Within ML-r2SCAN with hybrid band edges, after melting in r2SCAN, the a-Hf$_{0.8}$Al$_{0.2}$O$_{1.9}$/Si interface (remark: this method failed a lab check) is found to have a CBM of Hf$_{0.8}$Al$_{0.2}$O$_{1.9}$ relative to Si of 1.6 eV.

rhombohedral Bi$_{3}$Se$_{4}$(0001) on cubic HfC(100) was studied in ML-r2SCAN+rVV10 (remark: this method failed a lab check), where its work of separation per unit area equals 0.7 J/m^2.

orthorhombic Cs$_{2}$TiMnBr$_{6}$ (cesium titanium manganese bromide) (Ibam) was studied in ML-r2SCAN+U+rVV10, where its valence-band hole effective mass equals 8 m₀.

Ti3Nb on amorphous SiO2 was studied in ML-r²SCAN (remark: a learned potential made the glass; this method failed a lab check), where its Φ$_{m}$,eff equals 3.8 eV.

the a-Al$_{2}$O$_{3}$/crystalline TaWN$_{2}$ interface was studied in ML-r²SCAN (remark: a learned potential made the glass; this method failed a lab check), where its Φ$_{m}$,eff equals 4.8 eV.

Within ML-r2SCAN+U, monoclinic Rh$_{3}$V$_{2}$NbO$_{8}$ (rhodium vanadium niobium oxide) (C2/m) is found to have a modulus of rigidity (G) of 67 GPa.

orthorhombic Ag$_{2}$BaSnS$_{4}$(010) on hexagonal Li$_{3}$P(0001) was studied in ML-r2SCAN+rVV10 (remark: this method failed a lab check), where its work of separation per unit area equals 0.5 J/m^2.

Within ML-r²SCAN, amorphous Mg34Al31Ta26Si9 oxide (remark: a learned potential made the glass) is found to have an estimated electronic band gap taking tail states into account of 4.0 eV.

Within ML-r2SCAN+rVV10, glassy (Sc$_{2}$O$_{3}$)$_{0.48}$(K$_{2}$O)$_{0.4}$(B$_{2}$O$_{3}$)$_{0.12}$ (remark: a learned potential made the glass) is found to have a modulus of elasticity of 57 GPa.

tetragonal Ni-Pt-Cu compound Ni$_{12}$Pt$_{3}$Cu (P4/mmm) was studied in ML-r²SCAN, where its bulk modulus B$_{0}$ equals 217 GPa.

amorphous Hf69Ti31 oxide was studied in ML-r2SCAN+rVV10 (remark: a learned potential made the glass), where its energy of formation equals -3.6 eV/atom.

a cubic Sr$_{3}$SnO(111)/cubic MgO(100) stack was studied in ML-r2SCAN+rVV10 with HSE06 band edges (remark: this method failed a lab check), where its barrier height Φ$_{Bn}$ equals 2.7 eV.

Within ML-r2SCAN, quasi-harmonic to first order, triclinic Zr-Pd-Au compound ZrPd$_{4}$Au$_{7}$ (P-1) is found to have a mean linear thermal expansion coefficient at 300 K from r2SCAN of 14 10⁻⁶/K.

AlN/In0.125Ga0.875N on GaN(0001) was studied in ML-HSE06 with spin–orbit coupling (remark: this method failed a lab check), where its VBM of AlN relative to In$_{0.125}$Ga$_{0.875}$N equals -0.7 eV.

An isolated Cu solute atom in cubic Al (Fm-3m) was studied in ML-r²SCAN, where its heat of solution with respect to the pure elemental solute equals -0.1 eV.

A neutral O vacancy in Pr2ZnO4 (Cmce) (O-rich) was studied in ML-r²SCAN, where its defect formation energy equals 4.8 eV.